## C2/c LuNbO4(010) on Fmmm Rb2P3(111)
ML-r2SCAN+rVV10 results
remark: this method failed a lab check
work of separation: 0.36 J/m²

## Al2O3–PtSb interface
ML-r2SCAN meta-GGA results
remark: a learned potential made the glass; this method failed a lab check
effective work function: 4.71 eV

## GaTe monolayer in contact with Re(0001)
ML-r2SCAN+rVV10 with HSE06 band edges results
remark: this method failed a lab check
electron barrier: 0.56 eV

## monoclinic Cs2Mg2SnTe4 (No. 12)
ML-r2SCAN+rVV10 results
mean electron effective mass: 0.45 electron masses